Estimates, from a fitted model

compound | ML-estimated band gap [eV]
CsCd4Pr5Te12 = 1.35
Sc0.9V0.1N0.86O0.13 = 1.37
K₃Ni₂F₇ = 5.25
Zn₀.₉₄Hg₀.₀₆S = 3.15
tetragonal Ca₃Fe₂I₂O₅ (I4/mmm) = 1.88
Zn0.44Mn2.56O4 = 2.17
Ca₂SmTaO₆ = 4.52
Rb1.96Cs0.04LiBr2I = 5.61
Fe₀.₃₇Cr₁.₆₃O₃ = 1.97
cubic Cs₂WO₃.₂₃Cl₂.₇₇ (Fm-3m) = 3.85
Li₁.₂Na₀.₈O = 5.50
Fe0.6Sn0.4S = 0.55
K₂Ba₃Sn₂Se₈ = 2.12
CsSn0.02Hg0.98Br3 = 2.72
O₂₄P₆SrTi₄ = 3.49
Mn₀.₉Ni₀.₁Se = 2.10
Zn₀.₁Ga₀.₉₅Sb₀.₉Te₀.₀₅ = 0.76
hexagonal Nb₇Cu₃O₁₉ (P6₃/m) = 1.76
monoclinic InBi₂Te₄Br (C2/m) = 0.63
Rb₁.₅₆Ca₁.₆₆Ti₆.₃₄O₁₆ = 3.17
orthorhombic Dy₂GeS₅ (Pbam) = 2.09
Ta₂PdSe₂S₄ = 0.76
Gd₀.₇Pr₁.₃O₃ = 4.54
CsMgAsO₄ = 5.57